A machine-learned model estimated all of the following values to approximate the stated functional; they are not calculations or measurements. Some random noise has been added.

Going by ML-predicted HSE06, the interstitial trapping energy (energy before capture minus energy after, neutral charge states throughout) for the Ru_i defect held at the Te3V cluster in silicon should be 1.1 eV.
Modelling a pair of adjacent defects in litharge-type SnO comprising Sb on the O sublattice and one Cr atom in an interstitial position with ML-predicted HSE06, one finds that the association energy (energy released on pairing, with all species neutral) is 0.38 eV.
For the S_i defect attached to a vacancy decorated with two Te on adjacent substitutional sites in germanium (remark: all defects neutral), the stepwise interstitial binding energy expected from ML-predicted HSE06 is 2.1 eV.
Entry for Ag(001) bonded to B-type pentoxide-type Nb2O5(111) with 1.3e15 atoms/cm² of B in between (remark: this method failed a lab check: a work of adhesion's change between two substrates): ML-predicted r2SCAN+rVV10 work of separation (relaxed separated slabs minus the joined interface, per unit area, with the impurity on its preferred side) = about 1.14 J/m2.
